rhombohedral YOsB₂O₆ (R3̄)
functional: ML-r2SCAN, quasi-harmonic to first order
direction-averaged linear expansion coefficient α_L(300 K) computed with the r2SCAN functional: 3.3 ×10⁻⁶ K⁻¹